# Values estimated by a neural network for real and hypothetical materials (not first-principles results)

| formula | space group | system | method | remark | result |
|---|---|---|---|---|---|
| trigonal Zr₃Sc₂Cu₃₀Ge₅ | No. 156 | - | ML-r²SCAN | - | free-carrier plasma frequency 2.87 eV |
| tetragonal ZnFeAu₂F₁₂ | No. 123 | - | ML-r²SCAN | - | hole eff. mass 2.86 mₑ |
| cubic molybdenum | No. 229 | Ga at infinite dilution | ML-r²SCAN | - | solution energy referenced to the solute's elemental chemical potential -0.22 eV |
| tetragonal Mn₂Pd₉Mg | No. 123 | - | ML-r²SCAN | - | modulus of rigidity 51 GPa |
| TiNb5 | Cmmm | (110) surface | ML-r²SCAN | - | surface energy σ 2.36 J/m² |
| amorphous Hf80Sr11Si9 oxynitride with 10% N | - | - | ML-r2SCAN with HSE06's shift | a learned potential made the glass; this method failed a lab check | estimated Tauc bandgap E_g 4.50 eV |
| Fm-3m BaSe(100)/P6₃/mmc ScAl₃C₃(0001) heterojunction | - | - | ML-r2SCAN+rVV10 with HSE06 band edges | - | VBM of BaSe relative to ScAl₃C₃ -2.42 eV |
| Na2Mg2RuH8 | Pbam | at 300 K | ML-r²SCAN | - | lattice thermal conductivity κ_l in the absence of isotopic disorder 4.5 W/m·K |